Values estimated by a neural network for materials that may not exist.

ML-r2SCAN gives the (0001) surface of Ge2Pt3O5 (R-3m) an E_surf of 0.66 J m-2.
ML-r2SCAN+rVV10 predicts that Re(0001) on Cu2O(111) (cuprite structure) (remark: this method failed a lab check) has a work of separation (WoS) of 2.84 J m-2.
ML-r2SCAN predicts that ScCeS3 (P2/m) has an effective mass of electrons of 0.80 m₀.
ML-r2SCAN+rVV10 predicts that Mg28As40Se23S9 glass (remark: a learned potential made the glass) has an E_form of -0.64 eV/atom.
ML-r2SCAN with HSE06's shift gives amorphous Fe86Mg7Ge7 oxide (remark: a learned potential made the glass; this method failed a lab check) an estimated optical gap E_opt from Tauc extrapolation of 3.85 eV.
ML-r2SCAN+D3 gives amorphous Sb50Si14S36 (remark: a learned potential made the glass) an estimated band gap excluding tail states of 1.38 eV.
an ML model of a learned potential gives amorphous Ta80Al20 oxynitride with 17% N a mass density ρ_m of 6.09 g/cm³.
ML-r2SCAN with HSE06 band edges predicts that Zr2Rh in contact with Si (001), with Sr segregation (remark: this method failed a lab check) has a Φ_Bn of 0.27 eV.
ML-r2SCAN gives TiAl in contact with AlN (000-1) an interface energy per unit area of 1.69 J m-2.
ML-r2SCAN+rVV10 gives Mn4CsAsTe3 (Amm2) a bulk elastic modulus of 20.7 GPa.
ML-r2SCAN+rVV10 predicts that B5H7N3 (Pmc21) has an effective mass of electrons of 2.24 m₀.
ML-r2SCANh predicts that K2Cd4MnO16ClH8 (P21) has a ΔH_f of -1.10 eV/atom.
ML-r2SCAN+rVV10 predicts that Ir2Ba5O2 (C2/m) has a hole mass of 1.94 m₀.
ML-r2SCAN gives S/O site exchange in Zn8SeS4O3 (P-1) (charge: 0) an E_f (close antisite pair) of 0.18 eV.
ML-r2SCAN gives a neutral O vacancy in Tl4Mo4O13 (P2/m) (O-rich) a defect formation energy of 3.81 eV.
ML-r2SCAN gives Al3Pd5 (Pmmm) an estimated band gap of 0.00 eV.
ML-r2SCAN with HSE06 band edges gives a vanadium-for-Ge substitution in GeS2 (P21/c) (at the chemical potential limit most favorable to the defect) (remark: further charges may be stable) a defect formation energy at mid-gap of 1.00 eV.
ML-r2SCAN gives the neutral v_Nb defect in Nb4SiSe8 (R3m) (Nb-rich growth conditions) a defect formation energy of 2.90 eV.
ML-HSE06 gives IrNi4Al2O8 (P2/c) an estimated band gap of 1.78 eV.
ML-r2SCAN predicts that HgPbS2 (P4) has a high-frequency dielectric constant ε_∞ of 9.4.
ML-r2SCAN predicts that AlPtCoSc (F-43m) has a G-modulus of 77 GPa.
ML-r2SCAN+rVV10 gives P3121 Te(10-10) on I-4 Hg2GeSe4(001), fit 2 (remark: this method failed a lab check) a work of interfacial separation of 0.34 J m-2.
ML-r2SCAN+rVV10 predicts that AlAsSe3 (P21) has an effective mass of electrons of 0.60 m₀.
ML-r2SCAN gives Sr3Mg11 (Immm) a bulk resistivity at room temperature of 24.1 micro-ohm cm.
ML-r2SCAN+rVV10 with HSE06 band edges predicts that the VN (100)/1L-HfS2 contact (remark: this method failed a lab check) has a Φ_Bn of 0.26 eV.
ML-HSE06+SOC predicts that the Ga0.8125Al0.1875N/Ga0.875In0.125N heterojunction on AlN(0001) (remark: this method failed a lab check) has a conduction band step from Al0.1875Ga0.8125N to In0.125Ga0.875N of -0.63 eV.
ML-r2SCAN+rVV10 predicts that Ra2P2S6 (P21/c) (remark: without LO-TO splitting) has a maximum zone-center phonon frequency (no LO-TO splitting) of 608 cm⁻¹.
ML-r2SCAN with HSE06 band edges gives the Mn_Ta defect in titanite-type TaAlCaO5 (remark: further charges may be stable) a (1-/0) acceptor level above the valence band of 1.20 eV.
ML-r2SCAN predicts that Cd3CrP2Se2O14F2 (P-1) has a hole mass of 19.3 m₀.
ML-r2SCAN predicts that As/W site exchange in Pt6WAs5 (Cmmm) (charge: 0) has an E_f (close antisite pair) of 1.62 eV.
ML-r2SCAN+rVV10 predicts that amorphous Al55Na35Si10 oxide (remark: a learned potential made the glass) has an E_form of -2.93 eV/atom.
ML-r2SCAN predicts that the (001) surface of LuIr2Ga2 (I4/mmm) has an E_surf of 1.32 J m-2.